# Properties predicted by machine learning for real and hypothetical materials (not first-principles results)

Cs2CrP3O10 (space group P2_1/c, No. 14), neutral vacancy on the P sublattice (VP), P-rich conditions / ML-r²SCAN+U / defect formation enthalpy ΔHf 10.61 eV
Sn2In2Se (space group R-3m, No. 166), neutral vacancy on the In sublattice (VIn), In-rich conditions / ML-DFT (r2SCAN) / defect formation enthalpy ΔHf 0.74 eV
Pb3Cd2O8 (space group C2/m, No. 12), neutral vacancy on the O sublattice (VO), O-rich conditions / ML-DFT (r2SCAN) / defect formation enthalpy ΔHf 1.57 eV
Al2GaBiTe6 (space group Cmm2), neutral Ga vacancy, Ga-rich / ML-DFT (r2SCAN) / defect formation enthalpy ΔHf 2.42 eV
ZnGeTeO6 (space group P-31c, No. 163), neutral vacancy on the O sublattice (VO), O-rich conditions / ML-hybrid DFT (HSE06) / defect formation enthalpy ΔHf 2.81 eV
MoO3 (space group Pbcm, No. 57), neutral vacancy on the O sublattice (VO), O-rich conditions / ML-DFT (r2SCAN) / defect formation enthalpy ΔHf 2.64 eV
Y6MnGe2S14 (space group P3, No. 143), neutral vacancy on the S sublattice (VS), S-rich conditions / ML-DFT (r2SCAN) / defect formation enthalpy ΔHf 1.91 eV
Y2CS (space group Imm2, No. 44), neutral vacancy on the S sublattice (VS), S-rich conditions / ML-HSE06+D3 / defect formation enthalpy ΔHf 4.60 eV